CaTc(BO3)2 (space group R-3) was studied in ML-rev-vdW-DF2, where its estimated band gap equals 1.62 eV.

orthorhombic Co3GaSi8Ta4 (space group No. 58) was studied in ML-DFT (r2SCAN), where its estimated band gap equals 0.00 eV.

Within ML-DFT (r2SCAN), hexagonal AsHfNi (space group No. 194) is found to have an estimated band gap of 0.00 eV.

Within ML-DFT (r2SCAN), TbNb7SiWO24 (space group P-6c2) (remark: 4f levels left out) is found to have an estimated band gap of 2.90 eV.